Crystal  Space group  System  Method  Remark  Result
Lu2NiO5  P212121  Ni vacancy, in the growth that favours it most  ML-r²SCAN with HSE06 band edges  further charges may be stable  formation energy with Fermi level in mid gap 4.39 eV
Au2Sb2Sr  P4/nmm  -  ML-r²SCAN+rVV10  -  shear modulus 14.4 GPa